# Surrogate-model predictions for possibly hypothetical materials (not simulated directly)

* Re3B on Si(110): ML-r2SCAN interfacial energy 1.27 J/m²
* ScGa2 on AlGaN2(0001): ML-r2SCAN interfacial energy 0.58 J/m²
* AuZn/diamond (001) Schottky contact: ML-r2SCAN interfacial energy 4.30 J/m²
* VNi<sub>2</sub>Ga/Ge (110) Schottky contact: ML-r2SCAN interfacial energy 0.59 J/m²
* LaC<sub>2</sub>/diamond (001) Schottky contact: ML-r2SCAN interfacial energy 3.58 J/m²
* ZrZn/InP (110) Schottky contact: ML-r2SCAN interfacial energy -0.50 J/m²
* MoN on AlP(001): ML-r2SCAN interfacial energy -2.67 J/m²
* VB<sub>2</sub>/GaP (110) Schottky contact: ML-r2SCAN interfacial energy 1.53 J/m²
* TaNi<sub>2</sub>Ga/AlGaAs<sub>2</sub> (001) Schottky contact: ML-r2SCAN interfacial energy 1.00 J/m²
* ScB<sub>12</sub>/In<sub>2</sub>AsP (001) Schottky contact: ML-r2SCAN interfacial energy 1.41 J/m²
* NbN on ZnO(0001): ML-r2SCAN interfacial energy -1.77 J/m²
* Sr<sub>5</sub>Ge<sub>3</sub>/H-terminated diamond (111) Schottky contact: ML-r2SCAN interfacial energy -0.44 J/m²
* SnP3 on InGaP2(110): ML-r2SCAN interfacial energy 0.63 J/m²
* ScB<sub>2</sub>/Si (110) Schottky contact: ML-r2SCAN interfacial energy 1.21 J/m²
* W<sub>2</sub>B/CdSe (000-1) Schottky contact: ML-r2SCAN interfacial energy 1.86 J/m²
* NiSi<sub>2</sub>/N-terminated diamond (001) Schottky contact: ML-r2SCAN interfacial energy 2.77 J/m²
* ScSi/O-terminated diamond (110) Schottky contact: ML-r2SCAN interfacial energy -4.09 J/m²
* ScPd on AlN(0001): ML-r2SCAN interfacial energy 1.52 J/m²
* Hf<sub>2</sub>Ga<sub>3</sub>/InP (110) Schottky contact: ML-r2SCAN interfacial energy 0.59 J/m²
* ScPt<sub>3</sub>/AlGaN<sub>2</sub> (10-10) Schottky contact: ML-r2SCAN interfacial energy 1.29 J/m²
* HfOs/Si (111) Schottky contact, with S segregated at the interface: ML-r2SCAN interfacial energy 0.63 J/m²
* Tm/BeTe (001) Schottky contact: ML-r2SCAN interfacial energy -1.34 J/m²
* LaH<sub>2</sub>/diamond (110) Schottky contact: ML-r2SCAN interfacial energy 3.51 J/m²
* Al/O-terminated diamond (001) Schottky contact: ML-r2SCAN interfacial energy -5.24 J/m²
* Sr/AlN (10-10) Schottky contact: ML-r2SCAN interfacial energy 1.43 J/m²
* TaRh<sub>3</sub>/Si (110) Schottky contact, with B segregated at the interface: ML-r2SCAN interfacial energy -0.46 J/m²
* Mo<sub>3</sub>Ge/6H-SiC (0001) Schottky contact: ML-r2SCAN interfacial energy 2.10 J/m²
* IrTe<sub>2</sub>/O-terminated diamond (111) Schottky contact: ML-r2SCAN interfacial energy -1.42 J/m²
* PtSn<sub>4</sub>/3C-SiC (110) Schottky contact: ML-r2SCAN interfacial energy 2.00 J/m²
* MoPt<sub>2</sub>Si<sub>3</sub>/O-terminated diamond (001) Schottky contact: ML-r2SCAN interfacial energy -2.20 J/m²
* CaSi on AlN(000-1): ML-r2SCAN interfacial energy 1.65 J/m²
* WRh<sub>3</sub>/CdSe (0001) Schottky contact: ML-r2SCAN interfacial energy 1.15 J/m²